However they are worded, all statements below give machine-learned estimates of the named method's results, not calculations or measurements. Some random noise has been added.

The surrogate DFT-HSE06 prediction for the complex binding energy (neutral pair from neutral constituents, energy released on pairing) of interstitial Hf next to interstitial Ru in diamond cubic Si (Fd-3m) is 1.6 eV.
For reference, the surrogate DFT-HSE06 binding energy Eb (neutral pair from neutral constituents, positive if bound) for Te on Si's site next to interstitial Cl in diamond cubic Si (Fd-3m) is 0.72 eV.
Checked the surrogate DFT-HSE06 total binding energy (neutral cluster relative to all its separate neutral parts, positive if bound) for the vacancy-dopant cluster ZnIn3V in diamond cubic silicon (Fd$\bar{3}$m, cubic) and got 6.5 eV.
If surrogate DFT-HSE06 is used for interstitial Cu trapped by a vacancy whose nearest neighbours include one Zn in Si, the resulting capture energy (drop in energy on adding one neutral interstitial to the neutral cluster) is 3.4 eV.
When a pair made of Br on the Ge site and Cd on the Ge site (BrGe–CdGe) in zinc-blende Si₀.₅Ge₀.₅ (an ordered alloy) is treated with surrogate DFT-HSE06, the E_b for neutral pair from neutral constituents (isolated defects minus complex) is 1.8 eV.
According to surrogate DFT-HSE06, the E_bind for neutral defects (> 0 is attractive) for Sb on Ge's site next to interstitial B in diamond-cubic Ge (Fd-3m) equals about 0.51 eV.
The value we adopt for the surrogate DFT-HSE06 binding energy (positive if they attract) (between neutral defects) of the complex formed by Zn at an interstitial site and a Ca-on-Si substitution in zincblende Si$_{0.5}$Ge$_{0.5}$ (F$\bar{4}$3m, ordered alloy structure) is about 2.8 eV.
For a pair made of an interstitial nickel atom and ruthenium incorporated on the germanium sublattice (Ni_{i}–Ru_{Ge}) in zinc-blende Si0.5Ge0.5 (F-43m, alloy in an ordered configuration), the binding energy (energy cost of separating the pair) for neutral pair from neutral constituents at the surrogate DFT-HSE06 level of theory is 1.2 eV.
